| Formula | Symmetry | System | Method | Remark | Result |
|---|---|---|---|---|---|
| Hg₃Ti₂O₇ | Cmc2₁ | V_{Ti} defect | ML-r2SCAN with HSE06 band edges | further charges may be stable | transition level above valence band (+1/0) 0.89 eV |
| Fe₂BeSi₃ | P-3m1 | - | ML-r²SCAN | - | estimated band gap 0.00 eV |
| ZrSiS contact to h-BN monolayer | - | - | ML-r2SCAN+rVV10 | - | unrelaxed work of separation 0.28 J/m² |
| Ir on c-BN(001) | - | - | ML-r2SCAN with HSE06 band edges | this method failed a lab check | electron barrier 3.55 eV |
| Au5BO4 | P21/c | - | ML-r²SCAN | without LO-TO splitting | top optical phonon 1113 cm⁻¹ |
| Cr(BF₄)₂ | C2/c | - | ML-r2SCAN+U and HSE06 | - | static permittivity 3.86 |
| Cs₄Zr₃AgAl₃H₁₈ | P-1 | - | ML-r²SCAN | - | electronic permittivity by r2SCAN 4.30 |
| Pr₆SeO₁₂ | R-3 | V_{Pr} defect | ML-r2SCAN with HSE06 band edges | further charges may be stable; 4f levels left out | transition level above valence band (+1/0) 1.34 eV |
| cubic RuTe₂(110) deposited on monoclinic Zn₂V₂O₇(021) | - | - | ML-r2SCAN+rVV10 with HSE06 band edges | - | valence offset (film less substrate) 2.16 eV |
| Zn0.1875Mg0.8125Te/Hg0.6875Zn0.0625Cd0.25Te on Zn0.1875Mg0.8125Se0.25Te0.75(001) | - | - | ML-HSE06 + SOC | this method failed a lab check | hole barrier from the first layer into the second -0.96 eV |
| stack with a mixed oxide of zirconium (75%) and technetium (25%) between amorphous SiO₂ and amorphous HfO₂ | - | - | ML-r²SCAN | a learned potential made the glass; this method failed a lab check; the HfO2 is largely crystalline | threshold shift -0.213 V |
| glassy Se₀.₆₁Sb₀.₃₆Ge₀.₀₃ | - | - | ML-r²SCAN | a learned potential made the glass | static dielectric constant 25.7 |
| BaCu₂O₂ | I4₁/amd | (116)-oriented surface | ML-r²SCAN | - | surface energy 0.74 J/m² |
| thorium(IV) selenide | P-3m1 | - | ML-r2SCAN+rVV10 | - | bulk modulus 25.5 GPa |
| SrCa₂As₂ | P6₃/mmc | (10-10)-oriented surface | ML-r²SCAN | - | adsorption energy of N by r2SCAN 0.81 eV |
| AgCuGa2O4 | P-6m2 | Si on Ga's site | ML-HSE06 | further charges may be stable | transition level above valence band (+1/0) 1.56 eV |
| Sc₆Ga₂BC | C2/m | - | ML-r²SCAN | - | energy of formation -0.58 eV per atom |
| Zn2P2O7 | P-1 | neutral Zn vacancy, Zn-rich | ML-r²SCAN | - | defect formation energy 6.90 eV |
| Sr2CaWO6 | I4/m | O vacancy | ML-HSE06 | further charges may be stable | transition level above valence band (+1/0) 4.17 eV |
| glassy Hf₀.₄₁Al₀.₃P₀.₁₆Nb₀.₁₃O₂ | - | - | ML-r2SCAN with HSE06's shift | a learned potential made the glass; this method failed a lab check | estimated Tauc gap 4.56 eV |
| magnesium pyrovanadate | C2/m | (100)-oriented surface, from the bulk band edges | ML-r2SCAN+U | - | ionization potential 8.65 eV |
| Li2Ti5Zn4Ni3Mo3Rh3 | P4mm | - | ML-r²SCAN | - | plasma frequency 2.91 eV |
| interface of AlSb₀.₉₃₇₅As₀.₀₆₂₅ with In₀.₁₂₅Al₀.₅₆₂₅Ga₀.₃₁₂₅Sb, coherently strained to (001)-oriented AlAs₀.₀₆₂₅Sb₀.₉₃₇₅ | - | - | ML-HSE06 + SOC | this method failed a lab check | hole barrier from the first layer into the second -0.28 eV |
| Ag₂In₂SeS₃ | C2 | - | ML-HSE06 | - | estimated band gap 1.38 eV |